- bismuth tungstate (Bi2WO6) in Aea2, orthorhombic: ML-r2SCAN static εr 49.3
- KBa6CdSb2P3 in P1, triclinic: ML-r2SCAN and r2SCAN+rVV10 static εr 17.7
- Zr3TeO8 in Pm, monoclinic: ML-r2SCAN static εr 25.0
- MgHSF in P21, monoclinic: ML-r2SCAN static εr 6.25
- Ca2MgS3 in Pnma, orthorhombic: ML-r2SCAN and r2SCAN+rVV10 static εr 11.7
- Zr3Sn2Se8 in C2/m, monoclinic: ML-r2SCAN static εr 63.8
- Ra2ZnF6 in I4/mmm, tetragonal: ML-r2SCAN static εr 13.4
- CrNb3(PO4)6 in R3, rhombohedral: ML-r2SCAN+U and HSE06 static εr 9.9
- Na9Ta4Ag3O16 in C2: ML-r2SCAN and HSE06 static εr 13.2
- Ba(SeCN)Cl in P21/m: ML-r2SCANh static εr 7.0
- Cs2AuBr in P4/mmm, tetragonal: ML-r2SCAN and r2SCAN+rVV10 static εr 6.9
- AgPt(SeO4)2 in C2/m, monoclinic: ML-r2SCAN and PBEsol+U static εr 10.6
- BiIn7Sb2Te6 in C2, monoclinic: ML-r2SCAN static εr 15.5
- Ni2Rh2O5 in P-3, trigonal: ML-r2SCAN+U, with PBEsol+U's ε∞ static εr 13.5
- SmBi2O4Cl in P4/mmm, tetragonal: ML-r2SCAN static εr 26.6
- In3AsTe2S in Pmn21, orthorhombic: ML-r2SCAN and r2SCAN+rVV10 static εr 13.1